Surrogate-model predictions

ML-predicted HSE06 hybrid DFT predicts that La on Hf's site next to W on Hf's site in HfO2 (space group Pca21) has a pair binding energy for $\mathrm{La_{Hf}}$′ + $\mathrm{W_{Hf}}^{••}$ → ($\mathrm{La_{Hf}}$–$\mathrm{W_{Hf}}$)$^{•}$ (energy cost of separating the pair) of 0.6 eV.
ML-HSE06 hybrid DFT predicts that Cd on Ga's site next to interstitial Na in wurtzite GaN (space group P63mc) has a pair binding energy for $\mathrm{Cd_{Ga}}^{×}$ + $\mathrm{Na_{i}}^{•}$ → ($\mathrm{Cd_{Ga}}$–$\mathrm{Na_{i}}$)$^{•}$ (energy cost of separating the pair) of 0.21 eV.
ML-estimated HSE06 hybrid DFT predicts that the F–Ga complex ($\mathrm{F_{O}}$–$\mathrm{Ga_{i}}$) in β-Ga$_{2}$O$_{3}$ (remark: shallow levels aren't counted) has a transition level (+4/+2) above E$_{v}$ of 3.04 eV.
ML-predicted HSE06 hybrid DFT predicts that the S–Cr complex ($\mathrm{S_{Si}}$–$\mathrm{Cr_{i}}$) in 4H-SiC has a pair binding energy for neutral pair from neutral constituents (energy cost of separating the pair) of 1.64 eV.
ML-estimated HSE06 hybrid DFT gives the Nb–vacancy complex ($\mathrm{Nb_{Al}}$–$\mathrm{v_{Al}}$) in 2H-AlN a pair binding energy for $\mathrm{Nb_{Al}}^{••}$ + $\mathrm{v_{Al}}$′′ → ($\mathrm{Nb_{Al}}$–$\mathrm{v_{Al}}$)$^{×}$ (energy cost of separating the pair) of 2.93 eV.
estimated HSE06 hybrid DFT gives the N–C complex ($\mathrm{N_{O}}$–$\mathrm{C_{i}}$) in α-Al$_{2}$O$_{3}$ (space group R-3c, rhombohedral) (remark: shallow levels aren't counted) a donor level (+1/0) above E$_{v}$ of 3.73 eV.
estimated HSE06 hybrid DFT predicts that the S–Ta complex ($\mathrm{S_{N}}$–$\mathrm{Ta_{B}}$) in BN (space group F-43m, cubic) (remark: shallow levels aren't counted) has a double donor level (+2/+1) below E$_{c}$ of 2.86 eV.
ML-HSE06 hybrid DFT predicts that Ga on O's site next to S on O's site in HfZrO4 (space group Pc) (an ordered alloy) (remark: shallow levels aren't counted) has a double acceptor level (-1/-2) above E$_{v}$ of 4.42 eV.